Ca4Zr3TiO12 (Cm); ML-r²SCAN; polaron effective mass mp* (holes) 6.3 m₀
RhAsSe (P213); ML-r²SCAN; polaron effective mass mp* (holes) 0.365 m₀
Sc3Tl2GaS9 (C2/m); ML-r²SCAN; polaron effective mass mp* (holes) 1.48 m₀
Ag2B2SeS3 (C2); ML-r²SCAN; polaron effective mass mp* (holes) 0.85 m₀
IrSbS (P2_13); ML-r²SCAN; polaron effective mass mp* (holes) 0.54 m₀
Y2ZnTeSe3 (Fd-3m); ML-r²SCAN; polaron effective mass mp* (holes) 0.85 m₀
In4SiAg4Ge3Te16 (I-4); ML-r2SCAN+rVV10 and r2SCAN; polaron effective mass mp* (holes) 0.42 m₀
BeIn2Te4 (I-4); ML-r2SCAN+rVV10 and r2SCAN; polaron effective mass mp* (holes) 0.42 m₀
Ga7InP8 (P1); ML-r²SCAN; polaron effective mass mp* (holes) 0.49 m₀
SrMgAl2Ge2N6 (P1); ML-r²SCAN; polaron effective mass mp* (holes) 3.30 m₀
MgCrN2 (P6_3/mmc); ML-r²SCAN; polaron effective mass mp* (holes) 0.77 m₀
Y4N2Te2Se (C2/m); ML-r2SCAN+rVV10 and r2SCAN; polaron effective mass mp* (holes) 0.52 m₀
Ra2GdNbO6 (Fm-3m); ML-r²SCAN; polaron effective mass mp* (holes) 4.9 m₀
Ba3Sc2TeMoO12 (P2_1/c); ML-r²SCAN; polaron effective mass mp* (holes) 9.0 m₀
Ba7Si4Te (P4/mnc); ML-r²SCAN; polaron effective mass mp* (holes) 1.24 m₀
Mg5Sb3 (Cm); ML-r2SCAN+rVV10 and r2SCAN; polaron effective mass mp* (holes) 0.58 m₀